Surrogate-model predictions

{"compound": "SiC", "system": "Li_C–V_C pair in the +1 charge state, 3C", "method": "ML-predicted r2SCAN", "diffusion barrier [eV]": 4.42}
{"compound": "polar orthorhombic HfO2", "system": "B on Hf's site next to La on Hf's site", "method": "ML-HSE06", "remark": "shallow levels aren't counted", "+2/+1 level, VBM-referenced [eV]": 0.52}
{"compound": "zinc-blende SiGe", "system": "Sn on Ge's site next to a vacancy of Si, an ordered alloy", "method": "ML-HSE06", "remark": "shallow levels aren't counted", "thermodynamic charge transition level (0/-1) from the valence band [eV]": 0.44}
{"compound": "monoclinic ZrO₂", "space_group": "P2₁/c", "system": "defect pair of Sr substituting for Zr and a vanadium interstitial", "method": "ML-estimated DFT-HSE06", "binding energy (positive if they attract) (between neutral defects) [eV]": 5.9}